Approximate values from a learned model for materials that may not exist (not calculations).

| Crystal | Space group | Case | Theory | Remark | Result |
|---|---|---|---|---|---|
| AcB2Te3H3O12 | P4_2/nnm | Si incorporated on the B sublattice, in the growth that favours it most | ML-r2SCAN with HSE06 band edges | further charges may be stable | formation energy with the Fermi level at midgap 1.41 eV |
| CeMg3As3 | R-3 | Ce on Mg's site, in the growth that favours it most | ML-r2SCAN+rVV10 with HSE06 band edges | further charges may be stable | formation energy with the Fermi level at midgap 1.20 eV |
| thulium bismuth telluride (TmBiTe3) | R-3m | Bi-on-Tm antisite, in the growth that favours it most | ML-r2SCAN+rVV10 with HSE06 band edges | further charges may be stable | formation energy with the Fermi level at midgap -0.07 eV |
| Be2SO | Pna2_1 | H in an interstitial position | an ML model of the study of a defect (r2SCAN, against HSE06's band edges) | further charges may be stable | mid-gap defect formation energy in the most favourable chemical-potential limit 2.75 eV |
| zinc cadmium selenide (Zn2CdSe3) | Cc | Zn vacancy, in the growth that favours it most | ML-r2SCAN+rVV10 with HSE06 band edges | further charges may be stable | formation energy with the Fermi level at midgap 1.34 eV |
| LiCu2PS4 | Pmn2_1 | Mg incorporated on the Cu sublattice | an ML model of the study of a defect (r2SCAN, against HSE06's band edges) | further charges may be stable | mid-gap defect formation energy in the most favourable chemical-potential limit 1.33 eV |
| SrCd2Se2 | P-3m1 | La on Sr's site | an ML model of the study of a defect (r2SCAN, against HSE06's band edges) | further charges may be stable | mid-gap defect formation energy in the most favourable chemical-potential limit -0.22 eV |
| ordered RuSe0.5S1.5 | P2_1 | P incorporated on the S sublattice | an ML model of the study of a defect (r2SCAN, against HSE06's band edges) | further charges may be stable | mid-gap defect formation energy in the most favourable chemical-potential limit 1.03 eV |
| Sn3O4 | P21/c | W on Sn's site | an ML model of the study of a defect (r2SCAN+rVV10, against HSE06's band edges) | further charges may be stable | mid-gap defect formation energy in the most favourable chemical-potential limit 0.90 eV |
| BaSb2F12 (barium hexafluoroantimonate) | P-1 | La incorporated on the Ba sublattice, in the growth that favours it most | ML-r2SCAN+rVV10 with HSE06 band edges | further charges may be stable | formation energy with the Fermi level at midgap -0.55 eV |
| SrSnO3 (strontium stannate) | I4/mcm | Br incorporated on the O sublattice, in the growth that favours it most | ML-r2SCAN with HSE06 band edges | further charges may be stable | formation energy with the Fermi level at midgap 2.12 eV |
| Hf2N2S | Immm | Si on N's site, in the growth that favours it most | ML-r2SCAN with HSE06 band edges | further charges may be stable | formation energy with the Fermi level at midgap 4.23 eV |